Estimated by a model fitted to DFT

ferroelectric orthorhombic HfO₂, pair made of Se replacing O and an O vacancy | ML-estimated HSE06 hybrid DFT (remark: shallow levels aren't counted) | charge-state transition level (6+/4+) referenced to the VBM: 0.51 eV
wurtzite AlN, pair made of Sb replacing Al and Sr replacing Al | ML-estimated HSE06 hybrid DFT | E_bind (neutral defects, positive = bound): 3.06 eV